# Estimates from a network trained on simulations for possibly hypothetical materials (not calculations)

## amorphous Y95P5 oxide
ML-r2SCAN+rVV10 results
remark: a learned potential made the glass
mass density (ρ): 5.01 g cm⁻³

## Nb1 Ni3 O6 (space group R-3)
ML-r2SCAN+U results
G: 69 GPa

## bismuth indate (BiInO<sub>3</sub>) (space group Pnma)
ML-r2SCAN+rVV10 results
G: 63 GPa

## nickel monoaluminide (NiAl) (space group P6<sub>3</sub>/mmc), (11-20)-oriented surface
ML-r²SCAN results
workfunction: 4.73 eV

## film of RhBi on ZnO(0001)
ML-r2SCAN with HSE06 band edges results
remark: this method failed a lab check
electron injection barrier: -0.57 eV

## Ag2 Hf1 Rb2 Se4 (space group C222)
ML-r2SCAN+rVV10 results
G: 13.2 GPa

## orthorhombic PtGeSe(010)/trigonal Ta<sub>2</sub>C(0001) stack
ML-r2SCAN+rVV10 results
remark: this method failed a lab check
work of interfacial separation: 3.33 J/m2

## Zr3MoAs6Pb2S12 (space group P21/m), (001) surface
ML-r²SCAN results
workfunction: 5.09 eV

## KNb<sub>0.75</sub>Ta<sub>0.25</sub>O<sub>3</sub>/LaSc<sub>0.5</sub>Ga<sub>0.5</sub>O<sub>3</sub> heterostructure, strained to SrZr<sub>0.75</sub>Ge<sub>0.25</sub>O<sub>3</sub> (001)
an ML model of a dielectric-dependent hybrid + spin-orbit coupling results
remark: this method failed a lab check
valence band offset E<sub>v</sub>(KTa<sub>0.25</sub>Nb<sub>0.75</sub>O<sub>3</sub>) − E<sub>v</sub>(LaGa<sub>0.5</sub>Sc<sub>0.5</sub>O<sub>3</sub>): 0.21 eV

## hexagonal AlN(11-20)/tetragonal Li<sub>2</sub>CN<sub>2</sub>(101)
ML-r2SCAN+rVV10 with HSE06 band edges results
valence band offset E<sub>v</sub>(AlN) − E<sub>v</sub>(Li<sub>2</sub>CN<sub>2</sub>): 0.18 eV

## layered boron nitride-structured BN(0001) covered by Ag(001)
ML-r2SCAN+rVV10 with HSE06 band edges results
electron injection barrier: 2.68 eV

## Au4 B1 Y1 (space group P-31m)
ML-r²SCAN results
G: 26.0 GPa

## Mg1 O8 P2 Ra1 Zn1 (space group Pm), substitutional N impurity at the O site (NO), under the most favorable growth conditions for the defect
ML-r2SCAN with HSE06 band edges results
remark: further charges may be stable
defect formation energy E^f for a mid-gap Fermi level: 1.98 eV

## Ca1 Mg1 O12 Te2 Ti2 (space group P-1), at T = 300 K
ML-r2SCAN+U results
isotopically pure κ<sub>ph</sub>: 4.1 W/m·K

## La9 Li1 Na2 Sn3 Te21 (space group P1)
ML-HSE06 results
estimated VBM–CBM gap: 1.08 eV

## (011)-oriented C1 O4 V1 surface (space group P2<sub>1</sub>/m)
ML-r2SCAN+rVV10 results
ionization potential (IP): 6.80 eV